Machine-learning estimates, not calculations

crystal  theory  remark  interfacial work of separation [J/m²]
film of tetragonal CuGaS2(101) on cubic AlAs(110)  ML-estimated r2SCAN+rVV10  -  1
film of cubic NbRh3(110) on cubic Mo(110)  ML-estimated r2SCAN+rVV10  -  5.04
film of TaN(11-20) (P-6m2) on hexagonal InN(10-10)  ML-estimated r2SCAN+rVV10  this method failed a lab check: work of separation  2.39
P63/mmc La(0001) on P63/mmc Sr(0001)  ML-estimated r2SCAN+rVV10  -  1.26
film of orthorhombic PtGe2(010) on cubic BaSe(100)  ML-estimated r2SCAN+rVV10  this method failed a lab check: work of separation  0.59
film of orthorhombic YGe3(010) on orthorhombic SrTa2O6(100)  ML-estimated r2SCAN+rVV10  this method failed a lab check: work of separation  1.51
I41md NbP(001) on Fm-3m SrS(100)  ML-estimated r2SCAN+rVV10  this method failed a lab check: work of separation  1.26
Fd-3m Fe3O4(110) on Pnma LaYO3(100)  ML-estimated r2SCAN+rVV10  this method failed a lab check: work of separation  1.75